Surrogate-model predictions for known or invented materials

| crystal | space group | theory | conduction-band polaron mass [m_0] |
|---|---|---|---|
| monoclinic scandium tantalate | #13 | ML-r²SCAN | 3.94 |